Estimated by a model fitted to DFT

Task: estimate the estimated r2SCAN+rVV10 result for cubic Co(110) covered by tetragonal Sn(101).
Answer: work of separation W_sep 3.1 J/m²

Task: estimate the estimated r2SCAN+rVV10 result for hexagonal ZnO(10-10) covered by cubic Ni3Ge(110) (remark: this method failed a lab check: work of separation).
Answer: work of separation W_sep 2.2 J/m²

Task: estimate the estimated r2SCAN+rVV10 result for I41/amd YSi2(001) on P-3m1 TiSe2(0001).
Answer: work of separation W_sep 0.4 J/m²

Task: estimate the estimated r2SCAN+rVV10 result for cubic Ni3Ge(110) covered by tetragonal Nb5Te4(100).
Answer: work of separation W_sep 1.8 J/m²

Q: What does estimated r2SCAN+rVV10 give for cubic PbF2(111) covered by hexagonal Zr(10-10) (remark: this method failed a lab check: work of separation)?
A: The work of separation W_sep is 2.5 J/m².

Task: estimate the estimated r2SCAN+rVV10 result for Im-3m Nb(110) on I222 Ag2BaSnS4(001) (remark: this method failed a lab check: work of separation).
Answer: work of separation W_sep 2.7 J/m²

Task: estimate the estimated r2SCAN+rVV10 result for rhombohedral InSe(0001) covered by tetragonal InGaP2(100) [zincblende (110)].
Answer: work of separation W_sep 0.2 J/m²

Q: What does estimated r2SCAN+rVV10 give for P-43n Ag3PO4(100) on F-43m ZnTe(100)?
A: The work of separation W_sep is 1.1 J/m².